Estimated by a model fitted to DFT

Formula, Space group, System, Method, Remark, Result
monoclinic HfO2, -, manganese at an interstitial site neighboring a boron-on-hafnium substitution, surrogate hybrid DFT (HSE06), -, "Eb (B_{Hf}^{-1} + Mn_{i}^{+3} -> (B_{Hf}–Mn_{i})^{+2}, energy released on pairing) 2.96 eV"
tungstenite (WS2), "P63/mmc, #194", cobalt at an interstitial site neighboring a strontium-on-tungsten substitution, surrogate hybrid DFT (HSE06), shallow levels aren't counted, charge-state transition level (0/+1) referenced to the VBM 0.02 eV
MgO, -, "vacancy-mediated sodium diffusion on the magnesium sublattice, q=-3", ML-predicted DFT (r2SCAN), -, migration barrier 2.02 eV
zinc-blende SiGe, F-43m, "Bi on Si's site next to Lu on Ge's site, an ordered alloy", ML-estimated hybrid DFT (HSE06), shallow levels aren't counted, charge-state transition level (0/+1) referenced to the VBM 0.06 eV
ZnS, F-43m, "W migration by the interstitial mechanism, zinc-blende, charge +3", surrogate DFT (r2SCAN), -, migration barrier 1.3 eV
α-Al2O3, -, nitrogen at an interstitial site neighboring copper at an interstitial site, ML-predicted hybrid DFT (HSE06), shallow levels aren't counted, charge-state transition level (+2/+3) referenced to the VBM 1.68 eV
AlN, -, rhenium-on-aluminum substitution neighboring a nitrogen antisite on the aluminum site, estimated hybrid DFT (HSE06), -, "Eb (N_{Al}^{-2} + Re_{Al}^{-1} -> (N_{Al}–Re_{Al})^{-3}, energy released on pairing) 1.87 eV"
ZnO, -, calcium-on-zinc substitution neighboring an arsenic-on-zinc substitution, ML-predicted hybrid DFT (HSE06), -, "Eb (As_{Zn}^{+1} + Ca_{Zn}^{0} -> (As_{Zn}–Ca_{Zn})^{+1}, energy released on pairing) 0.21 eV"